Estimated by a model fitted to DFT

estimated r2SCAN+rVV10 predicts that RuAl2(001)/Mg2Sn(111) has an interfacial work of separation of 1.7 J m-2.
estimated r2SCAN+rVV10 gives Hf(0001)/AlGaN2(100) [wurtzite (11-20)] (remark: this method failed a lab check: work of separation) an interfacial work of separation of 3.2 J m-2.
estimated r2SCAN+rVV10 gives R-3m RbDyO2(10-14) on Fm-3m KI(110) an interfacial work of separation of 0.3 J m-2.
estimated r2SCAN+rVV10 predicts that ThP(100)/MgGeAs2(110) (remark: this method failed a lab check: work of separation) has an interfacial work of separation of 1.2 J m-2.
estimated r2SCAN+rVV10 gives Ta3B2(110)/In4Te3(010) (remark: this method failed a lab check: work of separation) an interfacial work of separation of 1.4 J m-2.
estimated r2SCAN+rVV10 predicts that Pt(100)/Mo2B(211) has an interfacial work of separation of 5.2 J m-2.
estimated r2SCAN+rVV10 gives TiB(001)/Ti2AlN(0001) an interfacial work of separation of 4.9 J m-2.
estimated r2SCAN+rVV10 predicts that Na(100)/Pd2Si(11-21) has an interfacial work of separation of 1.4 J m-2.
estimated r2SCAN+rVV10 predicts that MgTe2O5(001)/BeSe(110) has an interfacial work of separation of 0.5 J m-2.
estimated r2SCAN+rVV10 gives V2C(010)/Na2Te(111) (remark: this method failed a lab check: work of separation) an interfacial work of separation of 1 J m-2.
estimated r2SCAN+rVV10 predicts that trigonal SiO2(10-10)/BaMg2P2(0001) has an interfacial work of separation of 2 J m-2.
estimated r2SCAN+rVV10 predicts that Os(0001) on TaN-terminated TaN(11−21) (ε-TaN structure) (remark: this method has passed no lab check, and failed one on pairs that react) has an interfacial work of separation of 3.7 J m-2.